Machine-learning estimates, not calculations

ML-predicted r2SCAN+rVV10 gives tetragonal Cr₅B₃(101) on hexagonal ZnO(11-20) (remark: this method failed a lab check: work of separation) a work of interfacial separation of 2.78 J/m2.
ML-predicted r2SCAN+rVV10 predicts that orthorhombic Ag₂BaSnSe₄(010) on tetragonal Pr₂O₂Te(101) has a work of interfacial separation of 0.58 J/m2.
ML-predicted r2SCAN+rVV10 predicts that B2 HoRh(100) on tetragonal InBi(001) has a work of interfacial separation of 2.38 J/m2.
ML-predicted r2SCAN+rVV10 gives Fd-3m YIr2(111) on Pnma FeB(001) a work of interfacial separation of 3.64 J/m2.
ML-predicted r2SCAN+rVV10 predicts that NiAs-type RhTe(10-11) on D03 Fe₃Si(110) has a work of interfacial separation of 2.93 J/m2.
ML-predicted r2SCAN+rVV10 predicts that Fm-3m Ag(100) on P21/m ZrS3(001) (remark: this method failed a lab check: work of separation) has a work of interfacial separation of 0.69 J/m2.
ML-predicted r2SCAN+rVV10 gives Pm-3m BaMoO3(111) on P63/mmc Tc(0001) a work of interfacial separation of 3.28 J/m2.
ML-predicted r2SCAN+rVV10 predicts that tetragonal NbP(001) on cubic Fe(110) has a work of interfacial separation of 4.38 J/m2.
ML-predicted r2SCAN+rVV10 predicts that CsCl-type ThTe(110) on B2 VTc(100) has a work of interfacial separation of 3.33 J/m2.
ML-predicted r2SCAN+rVV10 gives rhombohedral Sb(0001) on antifluorite Na₂O(111) (remark: this method failed a lab check: work of separation) a work of interfacial separation of 0.34 J/m2.
ML-predicted r2SCAN+rVV10 gives hexagonal Ru₇B₃(10-10) on fcc Ag(111) a work of interfacial separation of 2.79 J/m2.
ML-predicted r2SCAN+rVV10 predicts that D03 Fe₃Al(110) on orthorhombic SrNbO₃(100) has a work of interfacial separation of 2.54 J/m2.